Surrogate-model predictions for real and hypothetical materials (not simulated directly)

We ran ML-r²SCAN on HoTaO3 in Ima2, No. 46 (remark: 4f levels left out) and found that its estimated VBM–CBM gap is 1.66 eV.